Machine-learning estimates, not calculations

YSi₂(101) [I4₁/amd] on a Ti₅Si₃(101̄0) [P6₃/mcm] substrate / ML-predicted r2SCAN+rVV10 / W_sep: 3.5 J m-2
Nb₃Sn(100) [Pm3̄n] on a Ti₃O(101̄1) [P3̄1c] substrate / ML-predicted r2SCAN+rVV10 / W_sep: 4.01 J m-2
Fd-3m LaMg2(100) on Fm-3m Xe(100) / ML-predicted r2SCAN+rVV10 (remark: this method failed a lab check: work of separation) / W_sep: 0.17 J m-2
Fm-3m Co(111) on P4/nmm ZrSiS(001) / ML-predicted r2SCAN+rVV10 / W_sep: 1.83 J m-2
P4/mmm TiAl(110) on P4/mbm Ta3B2(100) / ML-predicted r2SCAN+rVV10 / W_sep: 4.03 J m-2
HfMo₂(110) [Fd3̄m] on an AuZn(110) [Pm3̄m] substrate / ML-predicted r2SCAN+rVV10 / W_sep: 3.89 J m-2
CuSe₂(010) [Pnnm] on an Ag₂SO₄(001) [Fddd] substrate / ML-predicted r2SCAN+rVV10 (remark: this method failed a lab check: work of separation) / W_sep: 0.73 J m-2
P63mc InN(11-20) on P63/mmc YCuO2(11-20) / ML-predicted r2SCAN+rVV10 / W_sep: 1.5 J m-2